ML estimates for materials that may not exist (not first-principles results).

Formula, Space group, Theory, ρλ along the worst axis [×10⁻¹⁶ Ω m²]
Ag3Au2Ti2, "C2/m, #12", ML-r²SCAN, 40.0
Mo4Ta5Te4W9, "Cmmm, #65", ML-r2SCAN+rVV10, 75
AuHf4Pd10V3, "Cc, #9", ML-r²SCAN, 47.1
BeIr6Mn, "P4/mmm, #123", ML-r²SCAN, 10.1
CuPd2Sr5, "Pbam, #55", ML-r²SCAN, 45.7
CoCuPdPt, "I-4m2, #119", ML-r²SCAN, 11.5
Ag3Nb18PtS2, "I4/mmm, #139", ML-r²SCAN, 29.1
Y2Mo3Ga4, P21/c, ML-r²SCAN, 48.2
AgAlSi2Sr, "I-4m2, #119", ML-r²SCAN, 33.7
Ga2Mg2PdRhSc2, "P-6m2, #187", ML-r²SCAN, 19.3
Pd8CoP2, C2/m, ML-r²SCAN, 23.1
C2SbZnZr4, "P-6m2, #187", ML-r²SCAN, 41.2
Sr7CdGa2Si5Pt2, I4/m, ML-r²SCAN, 141
Li4Si2Y, Cmmm, ML-r²SCAN, 65
AuCoPdSi2, "I-4m2, #119", ML-r²SCAN, 26.3
Y2TiRh9, R-3m, ML-r²SCAN, 14.1